Neural-network predictions for possibly hypothetical materials (not simulated directly).

Compound & Space group & Method & Direction-averaged phonon thermal conductivity of the isotopically pure crystal at 300 K from the Boltzmann transport equation with r2SCAN [W/m·K] \\
\hline
cubic Ga$_{4}$GeS$_{4}$ & Pa-3, #205 & ML-r2SCAN+rVV10 & 9.9 \\
trigonal MgBe$_{25}$Te$_{26}$ & P3, #143 & ML-r2SCAN+rVV10 & 36 \\
rhombohedral ordered CaMgTeSe$_{0.6}$S$_{0.4}$ & R3m, #160 & ML-r2SCAN+rVV10 & 3.4 \\
triclinic K$_{6}$Sr$_{2}$CaW$_{13}$O$_{45}$ & P1, #1 & ML-r²SCAN & 0.90 \\